Surrogate-model predictions

Within estimated HSE06, the V_Ge-Mn_i complex in germanium is found to have an association energy for v_Ge(-2) + Mn_i(+1) → v_Ge–Mn_i(-1) of 2.66 eV.
Substitutional Li on the Hf sublattice paired with a Li atom at an interstitial site in monoclinic HfO2 was studied in ML-HSE06, where its pair binding energy (Li_Hf(-1) + Li_i(+1) → Li_Hf–Li_i(0)) equals 1.24 eV.
Within ML-HSE06, a vacancy on the Si site paired with a Mn_i interstitial in beta-Si3N4 is found to have a complex binding energy for total charge +2 of 4.19 eV.
A complex of Nb at a La site and Re in place of one Al atom in rhombohedral LaAlO3 was studied in estimated HSE06, where its binding energy associated with Nb_La(-1) + Re_Al(-1) → Nb_La–Re_Al(-2) equals 0.85 eV.
Within estimated HSE06, the nearest-neighbour pair of Cu substituting for Si and a single F interstitial in diamond cubic Si (Fd-3m) is found to have a binding energy (Fermi level at mid-gap) of 1.24 eV.
A H atom at an interstitial site beside an extra, interstitial C atom in rutile GeO2 was studied in ML-HSE06, where its neutral binding energy equals 1.46 eV.
Na on Ga's site next to Na on Ga's site in alpha-GaN was studied in ML-predicted HSE06, where its binding energy (positive if they attract) (Na_Ga(-1) + Na_Ga(-1) → Na_Ga–Na_Ga(-2)) equals 0.08 eV.
Within ML-estimated HSE06, substitutional Si on the Ga site immediately neighbouring Fe on the Ga sublattice in β-Ga2O3 is found to have a pair binding energy for a Fermi level at mid-gap of 0.02 eV.
Within surrogate HSE06, a nearest-neighbor pair of substitutional Re on the Al sublattice and substitutional Li on the Al sublattice in wurtzite AlN (P63mc) is found to have a binding energy, neutral complex from neutral partners of 4.94 eV.
Ca on Zn's site next to Ga on Zn's site in wurtzite ZnO (P63mc) was studied in ML-estimated HSE06, where its binding energy with pair and constituents neutral equals 0.05 eV.
Within ML-HSE06, the P_Si-C_i pair in α-quartz SiO2 (P3221) is found to have a binding energy (positive if they attract) (P_Si(+1) + C_i(-1) → P_Si–C_i(0)) of 2.3 eV.
Within ML-HSE06, a single Sr atom replacing Ga and the N_i defect on neighbouring sites in zinc-blende GaAs (F-43m) is found to have a neutral binding energy of 0.99 eV.
Within ML-HSE06, one C atom in an interstitial position next to the Se-on-C substitution in 4H-SiC is found to have a binding energy evaluated at the valence band's top of -2.39 eV.
Within ML-estimated HSE06, Ca substituting for B paired with Se on the N site in bulk hexagonal BN is found to have a stabilization energy of the pair in Ca_B(-1) + Se_N(0) → Ca_B–Se_N(-1) of 1.3 eV.
The Cr_i-H_i complex in bixbyite In2O3 was studied in ML-predicted HSE06, where its binding energy of the complex formed via Cr_i(+2) + H_i(+1) → Cr_i–H_i(+3) equals -0.45 eV.
Within surrogate HSE06, the C_In-Ta_In pair in zinc-blende InP (F-43m) is found to have a reaction energy gain for C_In(+1) + Ta_In(+1) → C_In–Ta_In(+2) of 0.07 eV.
The La-on-Y substitution and a single P atom replacing Y on neighbouring sites in cubic Y2O3 was studied in surrogate HSE06, where its binding energy with the Fermi level at mid-gap equals 0.34 eV.
C on O's site next to I on O's site in α-Al2O3 was studied in ML-predicted HSE06, where its binding energy (positive if they attract) (C_O(+3) + I_O(+1) → C_O–I_O(+4)) equals 0.1 eV.
One O atom in an interstitial position adjacent to a single Zn atom replacing Hf in Hf0.5Zr0.5O2 in hafnia's polar orthorhombic form, with Hf and Zr in alternate (001) planes was studied in ML-predicted HSE06, where its complex binding energy, Zn_Hf(-2) + O_i(0) → Zn_Hf–O_i(-2) equals 0.55 eV.
A Mn_i interstitial beside substitutional Ta on the Ti sublattice in tetragonal SrTiO3 was studied in ML-estimated HSE06, where its binding energy (positive if they attract) (Ta_Ti(+1) + Mn_i(+1) → Ta_Ti–Mn_i(+2)) equals -0.02 eV.
A complex of a lithium atom occupying a lanthanum site and a S_O substitution in hexagonal La2O3 (P-3m1) was studied in ML-HSE06, where its energy lowering upon pairing, Li_La(-2) + S_O(+4) → Li_La–S_O(+2) equals 3.24 eV.
A chlorine-for-oxygen substitution neighboring vanadium at an interstitial site in monoclinic zirconia (P2₁/c) was studied in ML-estimated HSE06 hybrid DFT, where its binding energy of the complex (positive if bound) for Cl_O (q = 0) + vanadiumᵢ (q = -1) ⇌ (Cl_O–vanadiumᵢ) (q = -1) equals 0.68 eV.
The 1NN complex of an extra F atom between lattice sites with Mg occupying one Sn site in litharge-type SnO was studied in estimated HSE06, where its energy lowering upon pairing, Mg_Sn(0) + F_i(0) → Mg_Sn–F_i(0) equals 0.52 eV.
The first-neighbour pair formed by the Cu_Si substitutional defect and a single Hf atom replacing Si in orthorhombic Si2N2O was studied in surrogate HSE06, where its neutral complex dissociation energy equals 0.52 eV.
One Cr atom in an interstitial position with the Si monovacancy as its nearest neighbour in zinc-blende SiGe (an ordered alloy) was studied in ML-estimated HSE06, where its binding energy (positive if they attract) (Fermi level at the conduction band's bottom) equals 2.2 eV.
Al on C's site next to Ga on C's site in C (Fd-3m) was studied in ML-HSE06, where its association energy for Al_C(+1) + Ga_C(0) → Al_C–Ga_C(+1) equals 3.54 eV.
Within ML-predicted HSE06, Zr occupying one Ga site next to the H_i defect in zinc-blende GaP is found to have a neutral-state association energy of 2.04 eV.